# Properties predicted by machine learning for possibly hypothetical materials (not calculations)

ML-HSEsol predicts that RbNb2TeSe10 (space group Pc) has a high-frequency dielectric constant of 7.54. ML-r2SCAN+rVV10 predicts that amorphous hafnium silicon oxynitride (Hf0.56Si0.44O1.172N0.552) (remark: a learned potential made the glass) has a Young's modulus of 139 GPa. ML-r²SCAN predicts that Ca2Sb2S5 (space group P21/c) has a static εr of 17.6. ML-r2SCAN+rVV10 predicts that single-layer MoSe2/Nb2CS2 has a work per unit area to rigidly separate the interface of 0.37 J m⁻².